These calculated values have been blurred a little, so none is exact

When the Mg-Mg pair (Mg_Ti–Mg_Ti) in rutile titanium dioxide in P42/mnm is calculated with approximate HSE06 hybrid DFT (remark: sensitive to the host's soft mode; the host may rearrange around Mg_Ti–Mg_Ti(0); Mg_Ti–Mg_Ti(-4) may not be converged), the transition level above valence band (0/-4) is 0.85 eV.

When the Sn-vacancy pair (Sn_In–V_In) in IGZO in P2/m (long-range-ordered alloy) is calculated with approximate HSE06 hybrid DFT (remark: Sn_In–v_In(+2) can rearrange into a lower defect; the host may rearrange around Sn_In–v_In(+2); a lower state of Sn_In–v_In(+2) may be missing; the host may rearrange around Sn_In–v_In(+1)), the transition level above valence band (+2/+1) is 0.74 eV.

When Zn on Ga's site next to a vacancy of Ga in zinc-blende GaP in F-43m is calculated with approximate HSE06 hybrid DFT (remark: Zn_Ga–v_Ga can rearrange into a lower defect), the transition level above valence band (-3/-4) is 1.86 eV.

We ran approximate HSE06 hybrid DFT on the Ga-La pair (Ga_Hf–La_Hf) in HZO in Pc (long-range-ordered alloy) (remark: the host may rearrange around Ga_Hf–La_Hf(+1); a lower state of Ga_Hf–La_Hf(+1) may be missing; the host may rearrange around Ga_Hf–La_Hf(0)) and found that its transition level above valence band (+1/0) is 0.89 eV.

We ran approximate HSE06 hybrid DFT on the Ti-Zr pair (Ti_Hf–Zr_Hf) in monoclinic hafnium oxide in P21/c and found that its transition level above valence band (0/-1) is 3.67 eV.

We ran approximate HSE06 hybrid DFT on the Ge-S pair (Ge_Si–S_O) in α-quartz silica in P3221 and found that its transition level above valence band (+1/0) is 1.35 eV.

When F on O's site next to Si on Ga's site in β-Ga2O3 in C2/m is calculated with approximate HSE06 hybrid DFT (remark: F_O–Si_Ga(0) has rearranged away from the named sites; at or just beyond a band edge in HSE06), the transition level above valence band (+2/0) is 4.47 eV.

When the Al-Li pair (Al_Ga–Li_Ga) in gallium nitride is calculated with approximate HSE06 hybrid DFT, the transition level above valence band (0/-1) is 0.35 eV.

When the Hf-Zr pair (Hf_Al–Zr_Al) in aluminum nitride is calculated with approximate HSE06 hybrid DFT (remark: at or just beyond a band edge in HSE06), the transition level above valence band (-1/-2) is 5.28 eV.

We ran approximate HSE06 hybrid DFT on the Ca-Zr pair (Ca_Al–Zr_Al) in corundum (alumina) and found that its transition level above valence band (+2/+1) is 0.43 eV.

When the Al-O pair (Al_La–O_i) in hexagonal lanthanum oxide in P-3m1 is calculated with approximate HSE06 hybrid DFT, the transition level above valence band (+1/0) is 0.79 eV.

When Ge on Si's site next to Sc on Si's site in 4H-SiC in P63mc is calculated with approximate HSE06 hybrid DFT (remark: at or just beyond a band edge in HSE06), the transition level above valence band (+1/0) is -0.38 eV.